Machine-learning estimates, not calculations

A complex of a P_O substitution and an extra, interstitial cobalt atom in B4 ZnO was studied in ML-predicted HSE06 (remark: shallow levels aren't counted), where its thermodynamic charge transition level (+3/+2) from the valence band equals 0.11 eV.
Within ML-estimated r2SCAN, mobile interstitial Mo in charge state +1 in rutile GeO2 is found to have an energy barrier for diffusion (excluding formation) of 1.34 eV.
Within ML-HSE06, the Sn_Zr-Sn_Zr complex in monoclinic ZrO2 is found to have a stabilization energy of the pair in Sn_Zr(-2) + Sn_Zr(0) → Sn_Zr–Sn_Zr(-2) of 0.2 eV.
The B_Al substitutional defect directly beside Na at an interstitial site in wurtzite AlN was studied in ML-HSE06 (remark: shallow levels aren't counted), where its transition level above valence band (+2/+1) equals 0.12 eV.
Within estimated HSE06, substitutional gallium on the oxygen sublattice next to zirconium replacing an yttrium atom in cubic Y2O3 in Ia-3 is found to have a binding energy (positive if they attract) (Ga_O(+5) + Zr_Y(+1) → Ga_O–Zr_Y(+6)) of -0.79 eV.
Within ML-predicted HSE06, a nearest-neighbor pair of a Na atom at an interstitial site and a La atom occupying an Al site in rhombohedral LaAlO3 (remark: shallow levels aren't counted) is found to have a ε(+2/+1) above the valence band maximum of 0.45 eV.
Within estimated HSE06, the Sr_Hf-W_Hf complex in Hf0.5Zr0.5O2 in hafnia's polar orthorhombic form, with Hf and Zr in alternate (001) planes (remark: shallow levels aren't counted) is found to have a -2/-3 ionization level above the VBM of 5 eV.
The Br_O-Nb_Si pair in alpha-quartz SiO2 in P3221 was studied in surrogate HSE06, where its binding energy (positive if they attract) (Br_O(+1) + Nb_Si(0) → Br_O–Nb_Si(+1)) equals 1.01 eV.
A complex of Be replacing a Si atom and Lu replacing a Hf atom in hafnon (HfSiO4) was studied in estimated HSE06, where its pair binding energy for a Fermi level at the conduction band's bottom equals -0.74 eV.
Within ML-predicted HSE06, Se in place of one S atom next to substitutional Si on the S sublattice in bulk 2H-MoS2 is found to have a stabilization energy of the pair in Se_S(0) + Si_S(-2) → Se_S–Si_S(-2) of -0.05 eV.
Within ML-predicted HSE06, In on Sc's site next to interstitial Cu in cubic Sc2O3 in Ia-3 (remark: shallow levels aren't counted) is found to have a transition level above valence band (+3/+2) of 0.47 eV.
F on the C sublattice as a nearest neighbour of the N_C substitutional defect in C in Fd-3m was studied in ML-estimated HSE06 (remark: shallow levels aren't counted), where its transition level for +2/+1 relative to the VBM equals 1 eV.
A zinc atom occupying a silicon site next to interstitial carbon in β-Si3N4 was studied in ML-estimated HSE06 (remark: shallow levels aren't counted), where its CBM-referenced depth of ε(+2/+1) equals 5.72 eV.
The Si_As-Li_i complex in zinc-blende GaAs was studied in estimated HSE06, where its fixed-charge binding energy (q = 0) equals 0.37 eV.
The nearest-neighbour configuration of an interstitial Co atom and one P atom in place of a host Te atom in zinc-blende CdTe was studied in ML-predicted HSE06, where its binding energy of the complex formed via P_Te(-1) + Co_i(+2) → P_Te–Co_i(+1) equals 0.88 eV.
The O_N-Sr_Ga pair in wurtzite GaN was studied in surrogate HSE06, where its energy released by the reaction O_N(+1) + Sr_Ga(0) → O_N–Sr_Ga(+1) equals 0.86 eV.
Al on Si's site next to Cl on C's site in 4H-SiC was studied in surrogate HSE06, where its energy gain upon Al_Si(-1) + Cl_C(-1) → Al_Si–Cl_C(-2) equals 0.58 eV.
Y substituting for Zn paired with a missing Ga atom in crystalline InGaZnO4, with Ga and Zn ordered in rows was studied in estimated HSE06, where its binding energy (positive if they attract) (between neutral defects) equals 2.07 eV.
Within ML-predicted HSE06, the interstitial Pt atom in charge state 0 in bixbyite In2O3 is found to have a migration energy of 1.47 eV.
The N_O-Sc_Hf pair in baddeleyite-type HfO2 was studied in ML-predicted HSE06, where its binding energy at E_F = mid-gap equals -0.4 eV.
Within estimated HSE06, a complex of the O interstitial and the Zn_Ge substitutional defect at nearest-neighbour separation in germanium is found to have a neutral binding energy of 0.21 eV.
Within estimated HSE06, the Ge_B-Ti_B pair in bulk hexagonal BN is found to have a defect-pair binding energy for Ge_B(+1) + Ti_B(0) → Ge_B–Ti_B(+1) of 0.4 eV.
Within ML-predicted HSE06, a single Ni atom replacing Ga in the first coordination shell of a single As atom replacing O in β-Ga2O3 in C2/m is found to have a binding energy of the -2 complex of -0.1 eV.
Within ML-estimated HSE06, a nearest-neighbor pair of F substituting for N and As substituting for N in orthorhombic Si2N2O (remark: shallow levels aren't counted) is found to have a ε(+2/0) measured down from the conduction band edge of 3.84 eV.